These calculated values have been blurred a little, so none is exact.

We report the approximate r2SCAN dopant–vacancy binding energy (positive for a bound pair) for Zr migration by the vacancy mechanism in Cu (Fm-3m, fcc, on Cu's site, paired with a vacancy of Cu) as 0.36 eV.
Method: approximate r2SCAN+rVV10 with HSE06 band edges; property: conduction-band offset (top layer minus the bottom layer); structure: a LaOBr/GeS heterobilayer; value: about 0.88 eV.
Entry for Li as an interstitial at the interface of Ge on Si(111) (1.95×10¹⁴ per cm²): approximate HSE06 interface segregation energy E_seg with respect to bulk Ge = about -0.1 eV.
Estimated E_m (3D) for vanadium hopping between interstitial positions in cubic MgO (Fm-3m, rock-salt, q=+3, unpaired electrons: 2) (remark: In r2SCAN a form with the displaced host atom further from the guest, or the host further rearranged, lies up to 0.7 eV below the lowest compact form) (approximate r2SCAN): 0.37 eV.
Density functional theory with approximate r2SCAN (VASP, relaxed, spin orbit: False) puts the dopant segregation energy referenced to the bulk for the In-doped a-Ni0.50Si0.50/Si contact (sample 3, dopant on Si site 4 in plane 4, with 4 Si neighbors) at -0.3 eV.
Evaluating the conduction-band offset (film minus the substrate) for I4/mmm Ba2ZnN2 (110) grown on C2/c Nb2O5 (100) with approximate r2SCAN+rVV10 with HSE06 band edges gives -0.05 eV.
The approximate HSE06 segregation energy from bulk Al0.25Ga0.75As for Te replacing As at the interface between Al0.25Ga0.75As and the GaAs(001) substrate (1.56×10¹⁴/cm²) is about 0.02 eV.
Approximate dielectric-dependent hybrid with spin–orbit coupling predicts the valence-band offset (first layer minus the second layer) for the CaZr0.5Sn0.5O3–SrZrO3 heterointerface, strained to KTaO3 (001) to be -0.17 eV.
Turning to vacancy-mediated magnesium diffusion on the platinum sublattice in cubic Pt (Fm-3m, fcc), the approximate r2SCAN dopant–vacancy binding energy (positive for a bound pair) amounts to 0.0 eV.
For a system consisting of Si0.75Ge0.25 on (001) Si with C substitution for either Ge or Si at the interface (0.42×10¹⁴/cm²) (remark: the alloy is an ordered stand-in), the approximate r2SCAN band offset shift (Si0.75Ge0.25 − Si) is about 0.02 eV.
At the approximate HSE06 with spin–orbit coupling level, the conduction-band offset (second layer minus the first layer) for In0.8125Al0.1875As/Al0.5Ga0.5Sb on GaSb(110) is 1.39 eV.
Within the approximate HSE06 with spin–orbit coupling approximation, the conduction-band offset (second layer minus the first layer) for the GaN–Al0.1875Ga0.8125N heterointerface, strained to In0.0625Al0.9375N (0001) takes the value 0.49 eV.
In this work, the W_sep (unrelaxed) for crystalline Hf3ScN4 on amorphous HfO2 (remark: a learned potential made the glass) at the approximate r2SCAN level is about 2.48 J m-2.
